The numbers that follow are not calculations or measurements: all are machine-learned estimates of what the specified method would give. Some random noise has been added.

Method: ML-predicted HSE06 hybrid DFT; property: binding energy (positive if they attract) (between neutral defects); structure: Mn on Ge's site next to interstitial Zr in diamond-cubic Ge (Fd-3m); value: 2.4 eV.
We consider an extra Ni atom between lattice sites attached to a vacant site bordered by two Ge in substitutional positions in diamond cubic Si, for which the ML-predicted HSE06 hybrid DFT attachment energy (one extra neutral interstitial joining a neutral cluster, positive if bound) is about 3.44 eV.
ML-predicted HSE06 hybrid DFT | a pair made of interstitial Fe and the Ge vacancy (Feᵢ–V_Ge) in zinc-blende Si₀.₅Ge₀.₅ (F4̄3m, no. 216, ordered alloy) | binding energy (neutral defects, > 0 is attractive) | 3.1 eV
As for the O interstitial complexed with the O interstitial (O$_{\mathrm{i}}$–O$_{\mathrm{i}}$) in zinc-blende Si$_{0.5}$Ge$_{0.5}$ (ordered arrangement of the alloy atoms), the binding energy (positive if they attract) (between neutral defects) with ML-predicted HSE06 hybrid DFT comes out at 0.7 eV.
Checked the ML-predicted HSE06 hybrid DFT binding energy of the complex for neutral pair from neutral constituents (energy cost of separating the pair) for the phosphorus-manganese pair (P_Ge–Mnᵢ) in zinc-blende Si₀.₅Ge₀.₅ (F-43m, no. 216, chemically ordered alloy) and got about 0.82 eV.
The E_bind (neutral pair from neutral constituents, energy cost of separating the pair) for the Fe_Si-Te_Si complex in Si, according to ML-predicted HSE06 hybrid DFT, is about 2.4 eV.
In this work, the association energy (neutral pair from neutral constituents, energy cost of separating the pair) for the Ag-Au pair (Ag(Si)–Au(Si)) in elemental silicon (Si) at the ML-predicted HSE06 hybrid DFT level is 1.4 eV.
For a system consisting of a vacancy decorated with three C and one N on adjacent substitutional sites in diamond cubic Si, the ML-predicted HSE06 hybrid DFT overall cluster binding energy (all species neutral, positive when more stable than the fully separated parts) is 4.09 eV.
The ML-predicted HSE06 hybrid DFT data give the binding energy Eb (neutral defects, positive means attraction) for the lithium-boron pair (Li_Ge–B_i) in diamond-cubic Ge (Fd-3m) as about 4.4 eV.
Result for a Li substitutional on Ge adjacent to interstitial Cr (Li_Ge–Crᵢ) in zinc-blende SiGe (F4̄3m, an ordered alloy), ML-predicted HSE06 hybrid DFT level, E_bind (neutral pair from neutral constituents, > 0 is attractive): about 2.55 eV.
What does ML-predicted HSE06 hybrid DFT give for the interstitial binding energy (relative to the existing neutral cluster and a distant neutral interstitial, positive if bound) of one Li atom in an interstitial position bound to a monovacancy with four Al substituted in its first shell in diamond-cubic Ge (Fd-3m)? about 1.0 eV.
The association energy (neutral pair from neutral constituents, isolated defects minus complex) obtained with ML-predicted HSE06 hybrid DFT for the cobalt-yttrium pair (Co_Ge–Y_Si) in zinc-blende SiGe (F-43m, ordered alloy structure) is about 1.94 eV.
For the complex formed when interstitial Ru joins a vacancy whose nearest neighbours include one C in Ge (germanium), the interstitial binding energy (relative to the existing neutral cluster and a distant neutral interstitial, positive if bound) expected from ML-predicted HSE06 hybrid DFT is about 4.24 eV.
For a system consisting of the defect in diamond-cubic germanium (Fd-3m, No. 227) made by adding the Li interstitial to a cluster of three S substituted next to a vacancy, the ML-predicted HSE06 hybrid DFT interstitial binding energy (relative to the existing neutral cluster and a distant neutral interstitial, positive if bound) is 2.0 eV.
As for a W_i-O_i pair in zinc-blende Si0.5Ge0.5 (compositionally ordered alloy), the E_bind (neutral pair from neutral constituents, isolated defects minus complex) with ML-predicted HSE06 hybrid DFT comes out at 0.0 eV.
The value we adopt for the ML-predicted HSE06 hybrid DFT E_b (energy cost of separating the pair) for neutral defects of In on Si's site next to interstitial Mn in zinc-blende SiGe (F-43m, an ordered alloy) is 1.57 eV.
